Task: estimate the ML-HSE06 hybrid DFT result for As on S's site in AgInSeS in Cc (remark: further charges may be stable).
Answer: ε(0/1-) − Ev 0.84 eV

Task: estimate the ML-r2SCAN meta-GGA result for a (100) slab of Ba2Mg5Al3 intermetallic in P1, no. 1.
Answer: Ead of O using r²SCAN -2.49 eV